Please note that all values here are machine-learned estimates of the indicated method's results, not actual calculations or measurements. Some random noise has been added.

The entry for an interface holding a sheet density of 8.8e14 S atoms per cm² between NiAl(110) and N-ended Ta2N(-12-11) (ε-Fe2N structure) (remark: not checked against measurements) records the estimated r2SCAN relaxed separation work (lower of the values for leaving the impurity on the film or on the substrate) as about 1.2 J/m2.
We consider a single Be atom replacing Si at the boundary between Si(001) and a film of amorphous Nb2O5 (remark: an idealized interface; a learned potential made the glass), for which the estimated r2SCAN segregation energy (minimum dopant energy over interface sites minus its energy within the semiconductor) is -2.2 eV.
Based on estimated HSE06, the association energy (energy released on pairing, with all species neutral) for a single Pt atom replacing In adjacent to the In monovacancy in In2O3 is estimated at 1.1 eV.
We consider a complex of one vacancy and one Bi on adjoining lattice sites in Ge with the Ru_i defect attached, for which the estimated HSE06 interstitial trapping energy (energy before capture minus energy after, neutral charge states throughout) is about 2.8 eV.
Going by estimated r2SCAN, the segregation energy (final minus initial energy as the dopant leaves the semiconductor interior for the best interface site) for one Co atom in an interstitial position at the Si(111) face beneath a layer of Rh (remark: an idealized interface) should be -1.71 eV.
When Zn(0001)/W2C(101) (ζ-Fe2N structure) with 3.5 atoms/nm² of S between film and substrate (remark: this method has passed no lab check, and failed one on pairs that react) is treated with estimated r2SCAN+rVV10, the relaxed work of adhesion is about 1.3 J/m².
We consider a vacancy on the B sublattice directly beside a single Na interstitial in bulk hexagonal BN (remark: all defects neutral), for which the estimated HSE06 pair binding energy is 5.92 eV.
Modelling interstitial S with N occupying one Ge site as its nearest neighbour in germanium with estimated HSE06, one finds that the defect-pair binding energy (all species neutral, positive for attraction) is 2.4 eV.
Here the interstitial binding energy (relative to the existing neutral cluster and a distant neutral interstitial, positive if bound) for interstitial Mn trapped by a vacancy with three B on neighbouring lattice sites in Si (Fd-3m) is given by estimated HSE06 as 3.5 eV.
According to estimated HSE06, the binding energy for Sn on a host lattice site directly beside Cr at an interstitial site in Ge (remark: all defects neutral) equals about 0.1 eV.
Next is Ga on the Si sublattice at the ZrSi2/SiGe(001) interface (remark: an idealized interface), where estimated r2SCAN puts the segregation energy (minimum dopant energy over interface sites minus its energy within the semiconductor) at -0.8 eV.
For reference, the estimated r2SCAN relaxed separation energy per unit area for the interface between Bi(0001) and bixbyite-type Sc2O3(110) containing 12.5 Zr atoms per square nanometre (remark: not checked against measurements) is 1.73 J/m2.
Estimated HSE06 binding energy (energy released when two neutral defects form a neutral pair) for a complex of a substitutional vanadium atom and a substitutional N atom at nearest-neighbour separation in silicon: about 2.59 eV.
Estimated HSE06 puts the neutral binding energy (referenced to the two isolated neutral defects, positive if pairing is favoured) for silicon containing an extra Hf atom between lattice sites and Cl at an interstitial site as nearest neighbours at 0.9 eV.
If you need the binding energy (drop in energy from two distant neutral defects to one neutral pair) for SiGe, ordered as zinc blende (the real alloy is random) containing substitutional Ni on the Si site and interstitial O as nearest neighbours, estimated HSE06 gives 0.2 eV.
